{"compound": "CuGe₂", "space_group": "Pnnm, orthorhombic", "method": "ML-r²SCAN", "imaginary part of the dielectric constant due to interband transitions at 0.75 eV": 34}
{"compound": "Ge₇HfSmTiV₆", "space_group": "P4/nmm, tetragonal", "method": "ML-r²SCAN", "imaginary part of the dielectric constant due to interband transitions at 0.75 eV": 39}
{"compound": "Cu₂Ni₄Sr₃", "space_group": "C2/m, monoclinic", "method": "ML-r²SCAN", "imaginary part of the dielectric constant due to interband transitions at 0.75 eV": 32}
{"compound": "LiLa12Al15Ge7", "space_group": "P2/m", "method": "ML-r²SCAN", "imaginary part of the dielectric constant due to interband transitions at 0.75 eV": 36}
{"compound": "Cu₅Hf₄Ir", "space_group": "C2/m, monoclinic", "method": "ML-r²SCAN", "imaginary part of the dielectric constant due to interband transitions at 0.75 eV": 46}
{"compound": "Ba₃In₂Pt₂", "space_group": "C2/m, monoclinic", "method": "ML-r²SCAN", "imaginary part of the dielectric constant due to interband transitions at 0.75 eV": 33}
{"compound": "Nb₄Pd₅Zn", "space_group": "Pmmm, orthorhombic", "method": "ML-r²SCAN", "imaginary part of the dielectric constant due to interband transitions at 0.75 eV": 59}
{"compound": "MgTi7GaS14", "space_group": "C2/m", "method": "ML-r2SCAN+rVV10", "imaginary part of the dielectric constant due to interband transitions at 0.75 eV": 7}